Machine-learned estimates follow: all values approximate what the named method would give, and none is a calculation or measurement. Some random noise has been added.

For the neutral-pair binding energy for the nearest-neighbour pair of substitutional H on the N site and the Sc_i defect in cubic BN, the ML-HSE06 value is 6.3 eV.
Applied to the Co interstitial directly beside interstitial vanadium in α-Al2O3, ML-HSE06 gives the pair dissociation energy (energy needed to split the neutral pair into isolated neutral defects) as about 0.93 eV.
Estimated complex binding energy (sum of the two neutral formation energies minus that of the neutral pair) for a pair of adjacent defects in bulk 2H-MoS2 comprising an interstitial Hf atom and substitutional Ni on the Mo site (ML-HSE06): 4.0 eV.
The ML-HSE06 pairwise binding energy for the nearest-neighbour configuration of interstitial Na and F on the C sublattice in 4H-SiC (remark: all defects neutral) is about 2.24 eV.
Result for a defect pair in In2O3 (Ia-3) with the H_i defect next to Sb on the In sublattice (remark: all defects neutral), ML-HSE06 level, defect-pair binding energy: about 0.02 eV.
Based on ML-HSE06, the neutral-pair binding energy (positive when the pair is more stable than its separate neutral parts) for crystalline InGaZnO4, with Ga and Zn ordered in rows with substitutional Mg on the Ga site sitting right next to a single Si atom replacing O is estimated at 2.59 eV.
Question: For one O atom in place of a host Se atom immediately neighbouring Na at an interstitial site in bulk 2H-WSe2 (remark: all defects neutral), what is the defect-pair binding energy in ML-HSE06? Answer: 1.00 eV.
Next is a defect pair in bixbyite In2O3 with Cl substituting for O next to a single Ga atom replacing In, where ML-HSE06 puts the complex binding energy (sum of the two neutral formation energies minus that of the neutral pair) at 0.90 eV.
For one Pt atom in an interstitial position and the Cl-on-O substitution in adjacent positions in the ZnO lattice, the binding energy (neutral pair relative to its separate neutral parts, positive if bound) expected from ML-HSE06 is 0.3 eV.
The short answer is that the ML-HSE06 binding energy (drop in energy from two distant neutral defects to one neutral pair) for a vacant S site in monolayer MoS2 after capturing one Zr atom adsorbed on the sheet is about 2.91 eV.
Q: What is the ML-HSE06 binding energy (separated minus paired, all defects neutral) for Sb occupying one Se site and Ni occupying one Mo site side by side in monolayer MoSe2? A: about 1.2 eV.
Within the ML-HSE06 approximation, the pairing energy (isolated neutral defects minus neutral pair, positive if bound) for the Bi-on-C substitution next to one Br atom in place of a host C atom in 3C-SiC takes the value about 0.2 eV.
Entry for the nearest-neighbour configuration of Cu at an interstitial site and S at a site normally held by O in monoclinic ZrO2 (remark: all defects neutral): ML-HSE06 pair binding energy = 0.3 eV.
